Output of a DFT surrogate for real and hypothetical materials (not calculations).

[ML-r2SCAN] rhombohedral Ca3LuS15Sc7 (R-3m): electronic polarizability αe = 74 Å³ per formula unit
[ML-r2SCAN] monoclinic AgO12P4Sm (C2/c): electronic polarizability αe = 20.6 Å³ per formula unit